Machine-learning estimates, not calculations

formula & symmetry & system & functional & remark & result \\
\hline
wurtzite GaN & P63mc & Fe_Ga-Na_Ga pair & ML-predicted HSE06 & shallow levels aren't counted & ε(+1/0) above the valence band maximum 0.18 eV \\
Hf0.5Zr0.5O2 in hafnia's polar orthorhombic form, with Hf and Zr in alternate (001) planes & - & nearest-neighbour configuration of a single Zr vacancy and one Cd atom in place of a host Hf atom & estimated HSE06 & shallow levels aren't counted & transition level for -4/-6 relative to the VBM 2.32 eV \\